Neural-network predictions for materials that may not exist:

With ML-r²SCAN, we obtain for AlFe3Sb4O16 (P4_2/mbc, #135) (remark: without LO-TO splitting) a highest Γ-point phonon frequency of 808 cm^-1.
With ML-r²SCAN, we obtain for Ca2ThTe4 (Cmmm, #65) (remark: without LO-TO splitting) a highest Γ-point phonon frequency of 187 cm^-1.
Calculations on CrN6H18I7 (C2/m, #12) with ML-r2SCAN+rVV10 (remark: without LO-TO splitting) yield a highest Γ-point phonon frequency of 3433 cm^-1.
With ML-r²SCAN, we obtain for Egyptian blue (calcium copper silicate) (remark: without LO-TO splitting) a highest Γ-point phonon frequency of 1241 cm^-1.
Calculations on Cu2HgGeSe3Te (Cm, #8) with ML-r²SCAN (remark: without LO-TO splitting) yield a highest Γ-point phonon frequency of 258 cm^-1.
With ML-r2SCAN+rVV10, we obtain for NiTl2S4 (P-3m1, #164) (remark: without LO-TO splitting) a highest Γ-point phonon frequency of 356 cm^-1.
Calculations on Ba7CaTi8O24 (I4mm) with ML-HSE (remark: without LO-TO splitting) yield a highest Γ-point phonon frequency of 816 cm^-1.
Calculations on Cs3CaBr3O11 (R3m, #160) with ML-r²SCAN (remark: without LO-TO splitting) yield a highest Γ-point phonon frequency of 850 cm^-1.
With ML-r2SCAN+rVV10, we obtain for La4N2S2Se (C2/m, #12) (remark: without LO-TO splitting) a highest Γ-point phonon frequency of 556 cm^-1.
With ML-HSEsol, we obtain for Mg2ZnAlSi2As5Se (P1, #1) (remark: without LO-TO splitting) a highest Γ-point phonon frequency of 416 cm^-1.
Calculations on Al2NiMnO6 (P2_1/c, #14) with ML-r2SCAN+U (remark: without LO-TO splitting) yield a highest Γ-point phonon frequency of 786 cm^-1.
Calculations on Ga3Ag3As2S9 (P-1) with ML-r²SCAN (remark: without LO-TO splitting) yield a highest Γ-point phonon frequency of 394 cm^-1.